Neural-network predictions for possibly hypothetical materials (not first-principles results)

We ran ML-r²SCAN with HSE06 band edges on Li incorporated on the Zn sublattice (Li_Zn) in ordered Cd₀.₅Zn₀.₅S (Pna2₁) (remark: further charges may be stable) and found that its (0/-) defect level above the top of the valence band is 0.3 eV.
When an O interstitial (Oᵢ) in cesium lanthanum palladium oxide (CsLaPdO₃) (C2/m) is calculated with ML-r²SCAN with HSE06 band edges (remark: further charges may be stable), the (0/-) defect level above the top of the valence band is 1.2 eV.
We ran ML-DFT-HSE06 on an As vacancy (V_As) in ordered Ca₂Mg₀.₅Hg₀.₅SiSnAs₆ (P2₁/c) (remark: further charges may be stable) and found that its (0/-) defect level above the top of the valence band is 0.7 eV.
When Mg incorporated on the La sublattice (Mg_La) in lanthanum oxide (La₂O₃) (P-3m1) is calculated with ML-PBE0 (remark: further charges may be stable), the (0/-) defect level above the top of the valence band is 1.1 eV.